ML-r²SCAN+rVV10 and HSE06 gives platinum bromide (Pt₂Br₃) (space group C2/m) a low-frequency dielectric constant of 8.